Surrogate-model predictions

ML-estimated r2SCAN+rVV10 gives a Re (0001)/SiC (112̄0) (4H structure) stack (remark: this method failed its lab check) a reversible work per unit area to separate the interface into two free surfaces of 4.03 J/m^2.
ML-estimated r2SCAN+rVV10 predicts that cubic BaSe (100)/tetragonal LaOBr (001) has a work per unit area to separate the interface into two free surfaces of 0.24 J/m^2.
ML-estimated r2SCAN+rVV10 predicts that Pbcn W2C(101) on I41/amd ThSiO4(100) (remark: this method failed a lab check: work of separation) has a work per unit area to separate the interface into two free surfaces of 1.69 J/m^2.
ML-estimated r2SCAN+rVV10 predicts that Fm-3m Co2FeGa(111) on P-3m1 Pr2O3(0001) (remark: this method failed a lab check: work of separation) has a work per unit area to separate the interface into two free surfaces of 2.24 J/m^2.